Q: What does ML-r2SCAN give for Ca3Ir on amorphous ZrO2 (remark: a learned potential made the glass; this method failed a lab check)?
A: The effective work function is 3.6 eV.

Task: estimate the ML-r2SCAN result for AlAg/amorphous Al2O3 (remark: a learned potential made the glass; this method failed a lab check).
Answer: effective work function 3.8 eV

Q: What does ML-r2SCAN give for CaV/amorphous HfO2 (remark: a learned potential made the glass; this method failed a lab check)?
A: The effective work function is 3.3 eV.

Q: What does ML-r2SCAN give for Ir3Rh/amorphous Al2O3 (remark: a learned potential made the glass; this method failed a lab check)?
A: The effective work function is 5.0 eV.

Task: estimate the ML-r2SCAN result for AgZn on amorphous ZrO2 (remark: a learned potential made the glass; this method failed a lab check).
Answer: effective work function 3.9 eV

Task: estimate the ML-r2SCAN result for TiV/amorphous HfSiO4 (remark: a learned potential made the glass; this method failed a lab check).
Answer: effective work function 4.0 eV

Q: What does ML-r2SCAN give for HfRu/amorphous ZrO2 (remark: a learned potential made the glass; this method failed a lab check)?
A: The effective work function is 3.8 eV.

Task: estimate the ML-r2SCAN result for crystalline HfTaC2 on amorphous HfO2 (remark: a learned potential made the glass; this method failed a lab check).
Answer: effective work function 3.9 eV

Q: What does ML-r2SCAN give for Sn3Pb on amorphous HfO2 (remark: a learned potential made the glass; this method failed a lab check)?
A: The effective work function is 4.2 eV.

Task: estimate the ML-r2SCAN result for crystalline ZnN on amorphous ZrO2 (remark: a learned potential made the glass; this method failed a lab check).
Answer: effective work function 4.1 eV

Task: estimate the ML-r2SCAN result for Sn on amorphous ZrO2 (remark: a learned potential made the glass; this method failed a lab check).
Answer: effective work function 4.2 eV

Task: estimate the ML-r2SCAN result for Mo3Co/amorphous SiO2 (remark: a learned potential made the glass; this method failed a lab check).
Answer: effective work function 4.1 eV

Q: What does ML-r2SCAN give for AlSb/amorphous ZrO2 (remark: a learned potential made the glass; this method failed a lab check)?
A: The effective work function is 3.7 eV.

Task: estimate the ML-r2SCAN result for Ta3Mo/amorphous HfO2, with 2 O/nm² at the interface (remark: a learned potential made the glass; this method failed a lab check).
Answer: effective work function 3.9 eV

Q: What does ML-r2SCAN give for largely disordered La3Mo/amorphous ZrO2, with 4.5 O/nm² at the interface (remark: a learned potential made the glass; this method failed a lab check)?
A: The effective work function is 3.4 eV.

Q: What does ML-r2SCAN give for crystalline Zr3TlN4/amorphous HfSiO4, with 7 O/nm² at the interface (remark: a learned potential made the glass; this method failed a lab check)?
A: The effective work function is 4.9 eV.

Task: estimate the ML-r2SCAN result for SiSn/amorphous Al2O3 (remark: a learned potential made the glass; this method failed a lab check).
Answer: effective work function 4.2 eV

Q: What does ML-r2SCAN give for crystalline Mo3AlC4 on amorphous Al2O3 (remark: a learned potential made the glass; this method failed a lab check)?
A: The effective work function is 3.9 eV.

Task: estimate the ML-r2SCAN result for largely disordered Zr3Ni/amorphous HfO2 (remark: a learned potential made the glass; this method failed a lab check).
Answer: effective work function 3.6 eV

Task: estimate the ML-r2SCAN result for Sr3Mn/amorphous ZrO2 (remark: a learned potential made the glass; this method failed a lab check).
Answer: effective work function 3.5 eV

Q: What does ML-r2SCAN give for largely disordered Y3Pt/amorphous Al2O3 (remark: a learned potential made the glass; this method failed a lab check)?
A: The effective work function is 3.3 eV.

Task: estimate the ML-r2SCAN result for crystalline Os3Hf/amorphous HfO2 (remark: a learned potential made the glass; this method failed a lab check).
Answer: effective work function 4.2 eV

Q: What does ML-r2SCAN give for V3Ti/amorphous HfO2 (remark: a learned potential made the glass; this method failed a lab check)?
A: The effective work function is 3.7 eV.

Task: estimate the ML-r2SCAN result for crystalline HfTi on amorphous ZrO2 with 2 O/nm² between them (remark: a learned potential made the glass; this method failed a lab check).
Answer: effective work function 3.5 eV

Task: estimate the ML-r2SCAN result for BaBi/amorphous Al2O3 (remark: a learned potential made the glass; this method failed a lab check).
Answer: effective work function 3.4 eV

Task: estimate the ML-r2SCAN result for Zr3Pt/amorphous Al2O3 (remark: a learned potential made the glass; this method failed a lab check).
Answer: effective work function 3.7 eV

Task: estimate the ML-r2SCAN result for NiZn/amorphous Al2O3, with 7 O/nm² at the interface (remark: a learned potential made the glass; this method failed a lab check).
Answer: effective work function 5.2 eV

Q: What does ML-r2SCAN give for PtCr/amorphous SiO2 (remark: a learned potential made the glass; this method failed a lab check)?
A: The effective work function is 4.5 eV.

Task: estimate the ML-r2SCAN result for BeHf/amorphous HfSiO4 (remark: a learned potential made the glass; this method failed a lab check).
Answer: effective work function 3.9 eV

Task: estimate the ML-r2SCAN result for largely disordered HfPb/amorphous HfO2, with 7 O/nm² at the interface (remark: a learned potential made the glass; this method failed a lab check).
Answer: effective work function 3.9 eV

Q: What does ML-r2SCAN give for crystalline Mo3AlC4/amorphous ZrO2 (remark: a learned potential made the glass; this method failed a lab check)?
A: The effective work function is 3.9 eV.

Task: estimate the ML-r2SCAN result for Os3Sr/amorphous HfSiO4 (remark: a learned potential made the glass; this method failed a lab check).
Answer: effective work function 3.7 eV